ML estimates for real and hypothetical materials

Calculations on the vanadium ditelluride–1L hafnium diselenide interface with ML-r2SCAN+rVV10 with HSE06 band edges (remark: this method failed a lab check) yield an electron barrier of 0.3 eV.
With ML-r2SCAN+rVV10 with HSE06 band edges, we obtain for the titanium nitride (100)–1L hafnium diselenide interface (remark: this method failed a lab check) an electron barrier of 0.1 eV.
Calculations on the silver(111)–1L gallium selenide interface with ML-r2SCAN+rVV10 with HSE06 band edges (remark: this method failed a lab check) yield an electron barrier of 0.6 eV.
Calculations on the zirconium ditelluride–1L arsenene interface with ML-r2SCAN+rVV10 with HSE06 band edges (remark: this method failed a lab check) yield an electron barrier of 1.4 eV.
Calculations on the tantalum carbide (100)–1L molybdenum ditelluride interface with ML-r2SCAN+rVV10 with HSE06 band edges (remark: this method failed a lab check) yield an electron barrier of 0.3 eV.
With ML-r2SCAN+rVV10 with HSE06 band edges, we obtain for monolayer PtS2 on TaSe2 (remark: this method failed a lab check) an electron barrier of 1.3 eV.
With ML-r2SCAN+rVV10 with HSE06 band edges, we obtain for the titanium nitride (110)–1L tin monosulfide interface (remark: this method failed a lab check) an electron barrier of 1.1 eV.
Calculations on the palladium(111)–1L zirconium trisulfide interface with ML-r2SCAN+rVV10 with HSE06 band edges (remark: this method failed a lab check) yield an electron barrier of 0.4 eV.